ML estimates for possibly hypothetical materials:

1. CrCo2B4 in P-62m, hexagonal: ML-r2SCAN bulk resistivity at room temperature 20.5 μΩ-cm
2. La5Y5As2Se4S4 in Immm, orthorhombic: ML-r2SCAN bulk resistivity at room temperature 27.1 μΩ-cm
3. CoNi3RuPt2 in P2/m, monoclinic: ML-r2SCAN bulk resistivity at room temperature 12.8 μΩ-cm
4. VMg3 in P42/mnm, tetragonal: ML-PBEsol bulk resistivity at room temperature 47 μΩ-cm